These calculated values have been blurred a little, so none is exact

At the approximate HSE06 level, C on O's site next to La on Al's site in α-Al2O3 shows a transition level above valence band (0/-1) of 4.45 eV.
According to approximate r2SCAN, vacancy-mediated Mg_Rh (V_Rh partner) in fcc Rh has a rate-limiting migration barrier (in all three dimensions) of 2.23 eV.
At the approximate r2SCAN level, the interstitial As atom in charge state -1 in Si2N2O [Cmc21] (orthorhombic) shows a migration barrier (along [0 0 1]) of 0.65 eV.
According to approximate HSE06, cobalt migration by the interstitial mechanism in HfO2 [P21/c] (monoclinic, charge 0, unpaired electrons: 1) has an energy barrier for diffusion (excluding formation) (within the (1 0 0) plane) of 1.83 eV.
At the approximate HSE06 level, a complex of the O vacancy and substitutional Al on the Ti site at nearest-neighbour separation in rutile TiO2 [P42/mnm] (remark: sensitive to the host's soft mode) shows a pair binding energy (Al_Ti(-1) + v_O(+1) → Al_Ti–v_O(0)) of -0.02 eV.
According to approximate r2SCAN, N-site C with an adjacent N vacancy with charge 0 in BN [P63/mmc] (hexagonal) has a migration energy (in all three dimensions) of 5.99 eV.
At the approximate HSE06 level, P on Si's site next to P on Si's site in SiGe, ordered as zinc blende (the real alloy is random) (remark: P_Si–P_Si can rearrange into a lower defect; P_Si(+1) can rearrange into a lower defect) shows a binding energy (positive if they attract) (between neutral defects) of 0.44 eV.
At the approximate r2SCAN level, Br on interstitial sites [+1] in ZrSiO4 [I41/amd] (zircon-type) shows a hopping barrier for long-range diffusion (along [0 0 1]) of 0.06 eV.
According to approximate r2SCAN, B migration by the vacancy mechanism in CoSi2 [Fm-3m] (fluorite-type, on Si's site, paired with a vacancy of Si) has a migration barrier (in all three dimensions) of 1.56 eV.
According to approximate HSE06, a hafnium atom occupying a gallium site beside hafnium replacing a gallium atom in β-Ga2O3 has a pair binding energy (Hf_Ga(+1) + Hf_Ga(+1) → Hf_Ga–Hf_Ga(+2)) of -0.07 eV.
According to approximate HSE06, N on S's site next to a vacancy of W in tungstenite (WS2) [P63/mmc] has a ε(-1/-2) referenced to the valence band edge of 0.6 eV.
At the approximate HSE06 level, Li on Zn's site next to S on O's site in B4 ZnO (remark: Li_Zn probably holds its hole too weakly here) shows a binding energy when E_F lies at mid-gap of 0.28 eV.